compound; space group; system; theory; remark; result
orthorhombic AlGaN2(010) [wurtzite (10-10)] grown on hexagonal Na3P(0001); -; -; ML-r2SCAN+rVV10 with HSE06 band edges; -; valence band offset (AlGaN2 relative to Na3P) -1.5 eV
InY3O6; P21/c; (010) slab; ML-r²SCAN; -; E_surf 1.4 J m-2
CoGaMn4Y3N7; P4/mmm; -; ML-r²SCAN; -; predicted VBM–CBM gap 0.0 eV
RuNdBa2O6; Fm-3m; at T = 300 K; ML-r²SCAN; -; isotope-pure lattice thermal conductivity (LTC) 3 W m⁻¹ K⁻¹
CsUOsO6; Imma; -; ML-PBEsol+U; -; high-frequency dielectric constant ε∞ 7.9
Ta2MgO6; Pm-3; V_Ta^{0}, under tantalum-rich conditions; ML-r²SCAN; -; formation energy 16.0 eV
Ru; P63/mmc; isolated S impurity; ML-r²SCAN; -; solution energy relative to the elemental solute 1.6 eV
cubic ZnGa2O4(100) grown on tetragonal Pb2ZrTiO6(110) [perovskite (100)]; -; -; ML-r2SCAN+rVV10 with HSE06 band edges; -; valence band offset (ZnGa2O4 relative to Pb2ZrTiO6) -2.1 eV
TaTi2P2; P4/mbm; -; ML-r²SCAN; -; plasma frequency ωp 4.0 eV
interface between Ca5Ge3 and 6H-SiC(0001); -; -; ML-r2SCAN with HSE06 band edges; this method failed a lab check; n-type barrier height 0.9 eV
GaPt3Sc4; C2/m; (110) slab; ML-PBEsol; -; E_surf 1.4 J m-2
Sn32Te7SeS24; P21/m; -; ML-r2SCAN+rVV10; -; conduction-band effective mass 0.3 m_0
Sn2CaP2; P41; (110) slab, from the bulk band edges; ML-HSE06; -; IP 4.3 eV
monoclinic Ga2CaO4; -; -; ML-r²SCAN; -; high-frequency dielectric constant ε∞ 3.2
non-crystalline Si-Ca-Hf-O-N (cation ratio Si:Ca:Hf = 73:24:3, N/(N+O) = 0.34); -; -; ML-r2SCAN+rVV10; a learned potential made the glass; mass density ρm 3.0 g/cm³
amorphous SrxMg1−xO (x = 0.8) gate dielectric on GaN; -; -; ML-r2SCAN with hybrid band edges; "a learned potential made the glass; this method failed a lab check"; conduction band offset (Sr0.8Mg0.2O1 relative to GaN) 1.1 eV
Ga(010) on top of β-silicon nitride-structured Si3N4(10−10); -; -; ML-r2SCAN+rVV10 with HSE06 band edges; -; n-type barrier height 3.3 eV
InBiSe2; Pmma; -; ML-r2SCANh; -; predicted VBM–CBM gap 0.1 eV
PbNi4Ta; P4/nmm; (001) slab; ML-RPBE; -; *CO adsorption energy ΔE from RPBE -0.1 eV
CaBi2O4; Pbcn; -; ML-r2SCAN+rVV10; -; directionally averaged lattice thermal conductivity κl at 300 K for a monoisotopic composition (Peierls–Boltzmann equation, r2SCAN) 2.8 W m⁻¹ K⁻¹
Sn4ZnMg3Ba2; P-4m2; -; ML-r²SCAN; -; predicted VBM–CBM gap 0.0 eV
Pt5Pd2GaSr9; P63/mmc; -; ML-r²SCAN; -; formation energy from the elements -0.7 eV per atom
BeY2BaO5; Pnma; (210) slab; ML-r²SCAN; -; E_surf 1.2 J m-2
Ag(111)/1L antimonene junction; -; -; ML-r2SCAN+rVV10; -; Wad (unrelaxed) 0.9 J m-2